1. Pd(TeSe₄)₂ (space group C2/m, #12): ML-r2SCAN+rVV10 Debye velocity 1.4 km/s